Estimates, from a fitted model

For each compound: ML-estimated Debye temperature [kelvins]; ML-estimated Young's modulus [GPa]; ML-estimated linear thermal expansion coefficient [ppm/°C]
YSiPd2 = 280 120 12.9
PtHg4Yb = 150 71 19.3
HoAlSb = 260 100 12.9
Si2Ru = 600 270 7.2
CaH18I2O9 = 270 23 26.2
V0.8Hf0.2 = 260 90 7.9
NiLa2BaO5 = 330 140 12.8
GdB2Fe3 = 480 240 9.9
ZnSrSb = 240 66 17.5
Ge2Re2Sc = 340 230 8.9
Na8SiS6 = 320 37 27.6
MnGeTe6 = 160 34 17.3
CdHoCe = 160 53 12.2
Mn2SnZn = 280 100 17.8
MnPtP = 250 140 11.3
Cu3Ba2Si = 200 50 15.0